Machine-learning estimates, not calculations

[ML-predicted r2SCAN+rVV10] C2221 Y3TaO7(010) on Pbcm TlF(100): ideal work of separation = 0.56 J/m2
[ML-predicted r2SCAN+rVV10] cuprite Cu2O(110) covered by rhombohedral RbSmO2(10-14): ideal work of separation = 1.27 J/m2
[ML-predicted r2SCAN+rVV10] Cr(110) on MoB2(10−14) (rhombohedral MoB2 structure) (remark: this method has passed no lab check, and failed one on pairs that react): ideal work of separation = 4.37 J/m2
[ML-predicted r2SCAN+rVV10] P63/mmc Sr(0001) on Pnma LaRhO3(110) (remark: this method failed a lab check: work of separation): ideal work of separation = 3.11 J/m2
[ML-predicted r2SCAN+rVV10] rhombohedral KPrS2(10-14) covered by fcc Cu(111) (remark: this method failed a lab check: work of separation): ideal work of separation = 0.9 J/m2
[ML-predicted r2SCAN+rVV10] orthorhombic Ag2SO4(111) covered by orthorhombic PtGe2(010) (remark: this method failed a lab check: work of separation): ideal work of separation = 1.07 J/m2
[ML-predicted r2SCAN+rVV10] Fm-3m Co(110) on F-43m AlP(111)B (remark: this method failed a lab check: work of separation): ideal work of separation = 3.29 J/m2
[ML-predicted r2SCAN+rVV10] Cu3Au-type HfIr3(100) covered by MgCu2-type YPt2(110): ideal work of separation = 4.04 J/m2
[ML-predicted r2SCAN+rVV10] cubic MgAu(110) covered by hexagonal Co(0001): ideal work of separation = 2.73 J/m2
[ML-predicted r2SCAN+rVV10] Fm-3m Au(111) on Fm-3m NaI(100) (remark: this method failed a lab check: work of separation): ideal work of separation = 0.47 J/m2
[ML-predicted r2SCAN+rVV10] rhombohedral InF3(0001) covered by B2 NdZn(110) (remark: this method failed a lab check: work of separation): ideal work of separation = 2.37 J/m2
[ML-predicted r2SCAN+rVV10] cubic PbS(110) covered by orthorhombic BaMgF4(010): ideal work of separation = 0.61 J/m2
[ML-predicted r2SCAN+rVV10] B2 NdCd(111) covered by hexagonal Co(0001): ideal work of separation = 2.92 J/m2
[ML-predicted r2SCAN+rVV10] Fm-3m Ag(100) on P63/mmc Zr2InN(0001): ideal work of separation = 3.16 J/m2
[ML-predicted r2SCAN+rVV10] monoclinic Ta2Se3(10-1) covered by hexagonal Co(10-10): ideal work of separation = 1.29 J/m2
[ML-predicted r2SCAN+rVV10] cubic C(110) covered by cubic Co2MnGa(110) (remark: this method failed a lab check: work of separation): ideal work of separation = 4.41 J/m2
[ML-predicted r2SCAN+rVV10] Fd-3m MgCu2(110) on Imm2 Cu2SnTe3(010): ideal work of separation = 1.59 J/m2
[ML-predicted r2SCAN+rVV10] Ni(111) on Ta-ended Ta2AlC(0001) (211 MAX structure) (remark: this method has passed no lab check, and failed one on pairs that react): ideal work of separation = 5.36 J/m2
[ML-predicted r2SCAN+rVV10] Fd-3m HfMo2(110) on Cmcm Gd3NbO7(100) (remark: this method failed a lab check: work of separation): ideal work of separation = 2.9 J/m2
[ML-predicted r2SCAN+rVV10] tetragonal Ca4As2O(001) covered by orthorhombic BaAg2(011) (remark: this method failed a lab check: work of separation): ideal work of separation = 0.78 J/m2
[ML-predicted r2SCAN+rVV10] tetragonal ZrSiS(001) covered by cubic Ta3Al2C(100): ideal work of separation = 1.86 J/m2
[ML-predicted r2SCAN+rVV10] CdI2-type PdTe2(0001) covered by cubic Laves phase MgCu2(111): ideal work of separation = 1.71 J/m2
[ML-predicted r2SCAN+rVV10] orthorhombic Pb2OClF(010) covered by cubic Pd13Te3(100) (remark: this method failed a lab check: work of separation): ideal work of separation = 0.77 J/m2
[ML-predicted r2SCAN+rVV10] monoclinic InTaO4(110) covered by bixbyite Dy2O3(110): ideal work of separation = 2.99 J/m2